Surrogate-model predictions

ML-predicted HSE06 predicts that one W atom in place of a host Hf atom directly beside W substituting for Hf in ferroelectric orthorhombic HfO2 has a binding energy (attraction positive) for W_Hf(0) + W_Hf(+1) → W_Hf–W_Hf(+1) of 0.36 eV. ML-predicted HSE06 predicts that Be on Si's site next to Re on C's site in 4H-SiC [P63mc] has a binding energy for E_F pinned at the conduction band's bottom of 1.79 eV.